Neural-network predictions for possibly hypothetical materials (not first-principles results)

[ML-DFT (r2SCAN)] GeTeSe glass (atomic ratio Ge:Te:Se = 6:56:38) (remark: a learned potential made the glass): static k value = 24.5
[ML-DFT (r2SCAN)] Zr18.5Hf12.2Ta2.3O67.1 glass (remark: a learned potential made the glass): static k value = 22.0